Estimates from a network trained on simulations (not first-principles results)

[ML-r2SCAN] YZn₅Cu₂ (Immm): density = 7.14 g/cm³